Estimates from a network trained on simulations for real and hypothetical materials.

[ML-r2SCAN+U] Ca12Co7GdO24 (C2): effective hole mass = 9.8 m0
[ML-r2SCAN] Ge5Si (Pbam): effective hole mass = 0.247 m0
[ML-r2SCAN+rVV10] CsAc2Cl7 (Cmmm): effective hole mass = 2.93 m0
[ML-r2SCAN+rVV10] Sn(NH2)2F2 (P-1): effective hole mass = 2.35 m0
[ML-r2SCAN+rVV10] Sc2Bi4S9 (P-3c1): effective hole mass = 0.57 m0
[ML-r2SCAN+rVV10] C15H15N3S (C2/m): effective hole mass = 8.1 m0
[ML-r2SCAN+U] CaNi3O4 (Ama2): effective hole mass = 1.56 m0
[ML-r2SCAN+rVV10] C16H17BrO (P21): effective hole mass = 9.0 m0
[ML-r2SCAN] Li3GaF6 (P21/c): effective hole mass = 13.1 m0
[ML-r2SCAN+rVV10] MoAsSe2 (P3): effective hole mass = 1.82 m0
[ML-r2SCAN] Zr(HPO4)2·H2O (P21/c): effective hole mass = 8.9 m0
[ML-r2SCAN+rVV10] Rb2Cd2Si2O7 (C2/c): effective hole mass = 4.3 m0